ML estimates for real and hypothetical materials (not simulated directly):

| crystal | symmetry | functional | result |
|---|---|---|---|
| CaSc2Ni | P4/nmm | ML-PBEsol | formation energy -0.13 eV atom⁻¹ |
| cubic barium magnesium fluoride BaMg₃F₈ | Pm3̄m, no. 221 | ML-r2SCAN | m_h 4.3 m₀ |